Surrogate-model predictions

Task: estimate the ML-DFT-HSE06 result for a P dopant on a W site adjacent to a Cl interstitial defect (P_W–Cl_i) in 2H-tungsten(IV) sulfide.
Answer: binding energy (positive if they attract) (P_W(-1) + Cl_i(+1) → P_W–Cl_i(0)) 1.33 eV

Task: estimate the surrogate DFT-HSE06 result for a B dopant on an Al site adjacent to a Ca dopant on an Al site (BAl–CaAl) in α-aluminium oxide (space group R-3c, rhombohedral).
Answer: binding energy (positive if they attract) (Fermi level at mid-gap) 0.48 eV

Task: estimate the ML-DFT-HSE06 result for a Cd dopant on a Zr site adjacent to a Hf dopant on a Zr site (CdZr–HfZr) in monoclinic zirconium oxide.
Answer: binding energy (positive if they attract) (Cd_Zr(0) + Hf_Zr(0) → Cd_Zr–Hf_Zr(0)) 0.06 eV

Q: What does surrogate DFT-HSE06 give for a Be dopant on a Ga site adjacent to a Nb dopant on a Ga site (BeGa–NbGa) in zincblende gallium monoarsenide (space group F-43m, cubic)?
A: The binding energy (positive if they attract) (between neutral defects) is 1.03 eV.

Q: What does estimated DFT-HSE06 give for a Zr dopant on a B site adjacent to a F interstitial defect (Zr_B–F_i) in c-boron monoarsenide?
A: The binding energy (positive if they attract) (Zr_B(+1) + F_i(-1) → Zr_B–F_i(0)) is 1.05 eV.

Q: What does estimated DFT-HSE06 give for a K interstitial defect adjacent to a vanadium interstitial defect in diamond cubic elemental silicon?
A: The binding energy (positive if they attract) (K_i(+1) + vanadium_i(+1) → K_i–vanadium_i(+2)) is -0.01 eV.

Task: estimate the ML-DFT-HSE06 result for a Lu dopant on a Hf site adjacent to a Sc dopant on a Hf site (LuHf–ScHf) in HfO2 (hafnium dioxide) (space group Pca2_1, orthorhombic).
Answer: binding energy (positive if they attract) (Lu_Hf(0) + Sc_Hf(0) → Lu_Hf–Sc_Hf(0)) 0.83 eV

Q: What does ML-predicted DFT-HSE06 give for a Ga dopant on an In site adjacent to a Lu dopant on an In site (GaIn–LuIn) in bixbyite indium sesquioxide?
A: The binding energy (positive if they attract) (Fermi level at mid-gap) is 0.02 eV.